# Learned estimates of DFT results for possibly hypothetical materials (not first-principles results)

P on O's site in CuSiPO (R3m) was studied in ML-r2SCAN with HSE06 band edges (remark: further charges may be stable), where its ε(0/1-) − E_v equals 0.52 eV. Within ML-DD-RSH-CAM, a substitutional Li impurity at the Be site in Be6Si3As5P3 (No. 24) (remark: further charges may be stable) is found to have an ε(0/1-) − E_v of 0.06 eV. Within ML-HSE06, a substitutional Si impurity at the N site in boron nitride (No. 186) (remark: further charges may be stable) is found to have an ε(0/1-) − E_v of 2.79 eV. Within ML-r2SCAN with HSE06 band edges, a substitutional Li impurity at the Mg site in Ga2MgGeN4 (No. 121) (remark: further charges may be stable) is found to have an ε(0/1-) − E_v of 0.90 eV. A substitutional Ag impurity at the Sr site in SrSi7N10 (No. 7) was studied in ML-DD-RSH-CAM (remark: further charges may be stable), where its ε(0/1-) − E_v equals 1.97 eV. Within ML-HSE06, a substitutional Mn impurity at the Sb site in PdScSb (No. 216) (remark: further charges may be stable) is found to have an ε(0/1-) − E_v of 0.04 eV. Within ML-r2SCAN+rVV10 with HSE06 band edges, a substitutional Ga impurity at the Cd site in ordered Mg0.5Cd0.5Te (No. 115) (remark: further charges may be stable) is found to have an ε(0/1-) − E_v of 2.03 eV. Within ML-r2SCAN with HSE06 band edges, a substitutional Mg impurity at the Al site in AlCu2BS4 (No. 82) (remark: further charges may be stable) is found to have an ε(0/1-) − E_v of 0.27 eV. Sb on the Se site in InSbSe3 (No. 160) was studied in ML-DD-RSH-CAM (remark: further charges may be stable), where its ε(0/1-) − E_v equals 0.00 eV. A substitutional La impurity at the Zr site in zirconia (No. 14) was studied in ML-r²SCAN (remark: further charges may be stable), where its ε(0/1-) − E_v equals 0.69 eV. Within ML-HSE06, Cd on the Pt site in Pt2CdNa2O6 (No. 41) (remark: further charges may be stable) is found to have an ε(0/1-) − E_v of 0.48 eV. Within ML-r2SCAN with HSE06 band edges, a substitutional Si impurity at the N site in Mg2CON2 (No. 15) (remark: further charges may be stable) is found to have an ε(0/1-) − E_v of 2.93 eV. Within ML-HSE06, a substitutional Tm impurity at the Hf site in hafnium oxide (No. 14) (remark: further charges may be stable; 4f levels left out) is found to have an ε(0/1-) − E_v of 0.51 eV. Ca on Ag's site in AgCaAlF6 (P-31c) was studied in ML-r2SCAN with HSE06 band edges (remark: further charges may be stable), where its ε(0/1-) − E_v equals 4.86 eV. Within ML-HSE06, a substitutional N impurity at the O site in palladium selenate (No. 15) (remark: further charges may be stable) is found to have an ε(0/1-) − E_v of 2.34 eV. Within ML-r2SCAN+rVV10 with HSE06 band edges, a substitutional C impurity at the P site in RbGeP (No. 8) (remark: further charges may be stable) is found to have an ε(0/1-) − E_v of 0.96 eV. A substitutional Li impurity at the Zn site in zinc silicate (No. 62) was studied in ML-DD-RSH-CAM (remark: further charges may be stable), where its ε(0/1-) − E_v equals 2.50 eV. Within ML-HSE06, a substitutional Re impurity at the Ti site in TiBa2Se4 (No. 11) (remark: further charges may be stable) is found to have an ε(0/1-) − E_v of 2.26 eV. Within ML-r2SCAN with HSE06 band edges, a substitutional N impurity at the O site in Au2SrO4 (No. 88) (remark: further charges may be stable) is found to have an ε(0/1-) − E_v of 2.60 eV. A K-site vacancy in Cd2K14O9 (No. 147) was studied in ML-r2SCAN with HSE06 band edges (remark: further charges may be stable), where its ε(0/1-) − E_v equals 1.21 eV. Interstitial N in SrYbSi4N7 (P63mc) was studied in ML-HSE06 (remark: further charges may be stable), where its ε(0/1-) − E_v equals 2.13 eV. Within ML-r2SCAN with HSE06 band edges, Mo on Nb's site in Nb2Pd3Se8 (Pbam) (remark: further charges may be stable) is found to have an ε(0/1-) − E_v of 1.11 eV. A substitutional N impurity at the Se site in SnCdCu2Se2S2 (No. 42) was studied in ML-r2SCAN with HSE06 band edges (remark: further charges may be stable), where its ε(0/1-) − E_v equals 0.13 eV. A substitutional N impurity at the P site in ordered Sr0.5Ca0.5P (No. 189) was studied in ML-DD-RSH-CAM (remark: further charges may be stable), where its ε(0/1-) − E_v equals 1.18 eV.